Surrogate-model predictions

Cu2SnTe3 (010) covered by Ga (111) / surrogate r2SCAN+rVV10 / ideal work of separation 0.86 J/m2
PtSn (10-11) covered by Cs (110) / surrogate r2SCAN+rVV10 / ideal work of separation 1.17 J/m2
MgGeAs2 (001) covered by KDyS2 (10-14) / surrogate r2SCAN+rVV10 / ideal work of separation 0.79 J/m2
GdScO3 (110) covered by HfSi (210) / surrogate r2SCAN+rVV10 (remark: this method failed a lab check: work of separation) / ideal work of separation 1.67 J/m2
BaZnOS (001) covered by ZrTe (11-20) / surrogate r2SCAN+rVV10 (remark: this method failed a lab check: work of separation) / ideal work of separation 0.8 J/m2
BaZrN2 (001) covered by VH2 (110) / surrogate r2SCAN+rVV10 (remark: this method failed a lab check: work of separation) / ideal work of separation 1.92 J/m2
MgSe2 (100) covered by YB12 (111) / surrogate r2SCAN+rVV10 (remark: this method failed a lab check: work of separation) / ideal work of separation 1.23 J/m2
Pt6Si5 (001) covered by Nb2AlC (10-10) / surrogate r2SCAN+rVV10 / ideal work of separation 2.66 J/m2
Be (0001)/SrSnO3 (001) interface / surrogate r2SCAN+rVV10 (remark: this method failed a lab check: a work of adhesion's change between two substrates) / ideal work of separation 2.29 J/m2
P6/mmm LaGa2(10-11) on R-3m Ge4As2Te7(0001) / surrogate r2SCAN+rVV10 (remark: this method failed a lab check: work of separation) / ideal work of separation 0.9 J/m2
TeO2 (110) covered by YOF (0001) / surrogate r2SCAN+rVV10 / ideal work of separation 0.48 J/m2
Fe (110)/Mo-terminated Mo3Si (001) interface / surrogate r2SCAN+rVV10 (remark: this method has passed no lab check, and failed one on pairs that react) / ideal work of separation 4.98 J/m2
RbF (100) covered by Pd3Sn (110) / surrogate r2SCAN+rVV10 (remark: this method failed a lab check: work of separation) / ideal work of separation 0.65 J/m2
Zr2N2S (0001) covered by ZrS2 (0001) / surrogate r2SCAN+rVV10 / ideal work of separation 0.67 J/m2
β-W (111) covered by ZrTe2 (0001) / surrogate r2SCAN+rVV10 / ideal work of separation 2.23 J/m2
I41/amd Sn(100) on Fd-3m Si(111) / surrogate r2SCAN+rVV10 (remark: this method failed a lab check: work of separation) / ideal work of separation 1.9 J/m2
BaSnO3 (100) covered by WC (11-20) / surrogate r2SCAN+rVV10 (remark: this method failed a lab check: work of separation) / ideal work of separation 2.63 J/m2
Bi2GeO5 (100) covered by YGe3 (010) / surrogate r2SCAN+rVV10 (remark: this method failed a lab check: work of separation) / ideal work of separation 3.16 J/m2
MnPS3 (001) covered by VH2 (111) / surrogate r2SCAN+rVV10 (remark: this method failed a lab check: work of separation) / ideal work of separation 0.44 J/m2
Pm-3m TmIn3(100) on P42/mnm SnO2(100) / surrogate r2SCAN+rVV10 (remark: this method failed a lab check: work of separation) / ideal work of separation 2.42 J/m2
Ti (0001)/LaGaO3 (100) interface / surrogate r2SCAN+rVV10 (remark: this method failed a lab check: a work of adhesion's change between two substrates) / ideal work of separation 3.72 J/m2
IrSi (010) covered by hexagonal La (0001) / surrogate r2SCAN+rVV10 / ideal work of separation 3.72 J/m2
tetragonal MoO2 (100) covered by NbAs2 (001) / surrogate r2SCAN+rVV10 / ideal work of separation 2.1 J/m2
P4/nmm SnO(001) on R-3m Ca2PI(10-14) / surrogate r2SCAN+rVV10 / ideal work of separation 0.31 J/m2
Ru (0001) covered by MoB (001) / surrogate r2SCAN+rVV10 / ideal work of separation 5.11 J/m2
La4Ti3O12 (10-14) covered by CaS (100) / surrogate r2SCAN+rVV10 / ideal work of separation 0.73 J/m2
Pnma BaCl2(100) on Fm-3m SnTe(100) / surrogate r2SCAN+rVV10 / ideal work of separation 0.42 J/m2
Ag2MoO4 (111) covered by WSe2 (0001) / surrogate r2SCAN+rVV10 / ideal work of separation 0.5 J/m2
MgAl2Se4 (0001) covered by CaMg2As2 (10-11) / surrogate r2SCAN+rVV10 / ideal work of separation 0.25 J/m2
Pm-3m VTc(110) on Pna21 ZnSiN2(010) / surrogate r2SCAN+rVV10 (remark: this method failed a lab check: work of separation) / ideal work of separation 2.99 J/m2
R-3 SbI3(0001) on P63/mmc LaSeF(0001) / surrogate r2SCAN+rVV10 / ideal work of separation 0.27 J/m2
P63/mmc Ru(0001) on P63/mmc WB2(0001) / surrogate r2SCAN+rVV10 / ideal work of separation 5.9 J/m2